Learned estimates of DFT results for known or invented materials (not first-principles results).

[ML-r²SCAN] Zr2Ti3Ru (R-3m, rhombohedral): predicted energy band gap = 0.00 eV
[ML-r²SCAN] SbPdAg2In (P-4m2, tetragonal): predicted energy band gap = 0.00 eV
[ML-r²SCAN] PbBi2Si3O9(PoO3) (P213): predicted energy band gap = 3.84 eV
[ML-r²SCAN] K5TlO4 (Pbca): predicted energy band gap = 1.90 eV
[ML-r²SCAN+rVV10] Hg8Cd3FeTe12 (P1, triclinic): predicted energy band gap = 0.05 eV
[ML-r²SCAN] Y3Au2Ge4 (C2/m, monoclinic): predicted energy band gap = 0.00 eV
[ML-r²SCAN] Ba2Zn3GaGe4 (P-4m2): predicted energy band gap = 0.00 eV
[ML-r²SCAN+U] MnTi25O52 (I-4, tetragonal): predicted energy band gap = 2.15 eV
[ML-r²SCAN] Y2Sc3Se5 (R-3m): predicted energy band gap = 0.00 eV
[ML-r²SCAN+U+rVV10] K2TiGeSi2O9 (P21/m, monoclinic): predicted energy band gap = 4.05 eV
[ML-r²SCAN] SnHfMoAs6 (P42nm, tetragonal): predicted energy band gap = 0.00 eV
[ML-r²SCAN] La3Ga2AuAg3 (P-62m, hexagonal): predicted energy band gap = 0.00 eV
[ML-r²SCAN] Ca5MgPt2 (I4/mcm): predicted energy band gap = 0.00 eV
[ML-r²SCAN] Sr3OsO7 (P4/mbm, tetragonal): predicted energy band gap = 0.37 eV
[ML-r²SCAN+rVV10] PdSiOS2 (C2/m, monoclinic): predicted energy band gap = 1.44 eV
[ML-TASK] Ga7InSb8 (F-43m, cubic): predicted energy band gap = 0.72 eV